Properties predicted by machine learning for materials that may not exist.

According to ML-r²SCAN, the Y-Cu-Ag-Mg compound YCu2AgMg2 (P-3m1) has a L* (CIELAB colour) of 85.5. According to ML-r²SCAN, the Mg-Zn-Ag compound Mg3Zn2Ag3 (Pmmm) has a L* (CIELAB colour) of 91.4. At the ML-r²SCAN level, BaCaNi4P4 (P-62m) shows a L* (CIELAB colour) of 73.3. According to ML-r²SCAN, the Sr-Co-Ga compound SrCo2Ga5 (Immm) has a L* (CIELAB colour) of 75.5.